Estimated by a model fitted to DFT

Within estimated HSE06, substitutional phosphorus on the hafnium sublattice paired with yttrium at a hafnium site in polar orthorhombic HfO2 (remark: shallow levels aren't counted) is found to have a transition level for +2/+1 relative to the VBM of 0.51 eV.
A complex of a Cd atom occupying a Ga site and Zn substituting for Ga in wurtzite GaN was studied in estimated HSE06 (remark: shallow levels aren't counted), where its +1/0 level, VBM-referenced equals 0.08 eV.